# Approximate values from a learned model for known or invented materials (not first-principles results)

[ML-r2SCAN with HSE06 band edges] triclinic KLi4NbO5 in P-1, F incorporated on the O sublattice (remark: further charges may be stable): transition level above valence band (+1/0) = 4.32 eV
[ML-r2SCAN with HSE06 band edges] Be2GeSiAs4 in I-4, Al on Be's site (remark: further charges may be stable): transition level above valence band (+1/0) = 1.24 eV
[ML-HSE06] Ag3NbSe2Te2 in Cmm2, Nb vacancy (remark: further charges may be stable): transition level above valence band (+1/0) = 0.28 eV
[ML-DD-RSH-CAM] RhGeTe in Pbca, Sb on Te's site (remark: further charges may be stable): transition level above valence band (+1/0) = 0.03 eV
[ML-r2SCAN with HSE06 band edges] gurimite (Ba3V2O8), Mo incorporated on the vanadium sublattice (remark: further charges may be stable): transition level above valence band (+1/0) = 4.39 eV
[ML-HSE06] orthorhombic ZnAlON in Pmc2_1, Zr incorporated on the Zn sublattice (remark: further charges may be stable): transition level above valence band (+1/0) = 3.28 eV
[ML-r2SCAN+rVV10 with HSE06 band edges] rhombohedral Ca2Si3S in R-3m, Y incorporated on the Ca sublattice (remark: further charges may be stable): transition level above valence band (+1/0) = 0.83 eV
[ML-r2SCAN with HSE06 band edges] Fe4GeO8 in C2/m, F on O's site (remark: further charges may be stable): transition level above valence band (+1/0) = 2.93 eV
[ML-HSE06] Mg2BeP2 in P3m1, Si on Be's site (remark: further charges may be stable): transition level above valence band (+1/0) = 1.19 eV
[ML-r2SCAN with HSE06 band edges] orthorhombic Na2PdO2 in Immm, F incorporated on the O sublattice (remark: further charges may be stable): transition level above valence band (+1/0) = 1.48 eV
[ML-HSE06] AgIn2AsS2 in I-4m2, Sn on In's site (remark: further charges may be stable): transition level above valence band (+1/0) = 0.77 eV
[ML-r2SCAN with HSE06 band edges] tetragonal MgAs4 in P4_12_12, Mo incorporated on the As sublattice (remark: further charges may be stable): transition level above valence band (+1/0) = 0.55 eV